Estimated by a model fitted to DFT

Within ML-estimated r2SCAN+rVV10, the hexagonal Cd(0001)/AlB2-type YSi2(11-20) interface is found to have a W_sep of 1.02 J/m^2. the hexagonal Hf5Al3N(10-10)/tetragonal BaNb7O9(001) interface was studied in ML-estimated r2SCAN+rVV10, where its W_sep equals 1.75 J/m^2. the orthorhombic Pd2B(101)/orthorhombic Ru4Si3(010) interface was studied in ML-estimated r2SCAN+rVV10, where its W_sep equals 3.65 J/m^2. Within ML-estimated r2SCAN+rVV10, the cubic TaC(100)/cubic LaMg(100) interface is found to have a W_sep of 2.01 J/m^2. P42/m La2Pd2O5(100) on P-3m1 MgAl2C2(0001) was studied in ML-estimated r2SCAN+rVV10, where its W_sep equals 1.31 J/m^2. Within ML-estimated r2SCAN+rVV10, the delafossite PtCoO2(01-12)/Cu3Au-type PaIr3(110) interface is found to have a W_sep of 2.92 J/m^2. Within ML-estimated r2SCAN+rVV10, the tetragonal VNi3(112)/orthorhombic Ag2BaSnSe4(010) interface (remark: this method failed a lab check: work of separation) is found to have a W_sep of 1.93 J/m^2. the orthorhombic K2PtS2(001)/orthorhombic Ag2BaSnS4(001) interface was studied in ML-estimated r2SCAN+rVV10, where its W_sep equals 0.54 J/m^2. Within ML-estimated r2SCAN+rVV10, the trirutile ZnSb2O6(101)/tetragonal ZrO2(100) interface is found to have a W_sep of 1.44 J/m^2. Within ML-estimated r2SCAN+rVV10, Fe(110) in contact with BiOCl(001) (remark: this method failed a lab check: a work of adhesion's change between two substrates) is found to have a W_sep of 0.71 J/m^2. Within ML-estimated r2SCAN+rVV10, K(110) in contact with Ta-ended TaB2(0001) (remark: this method has passed no lab check, and failed one on pairs that react) is found to have a W_sep of 0.87 J/m^2. the tetragonal Ta2B(001)/tetragonal SrHCl(001) interface was studied in ML-estimated r2SCAN+rVV10 (remark: this method failed a lab check: work of separation), where its W_sep equals 0.6 J/m^2.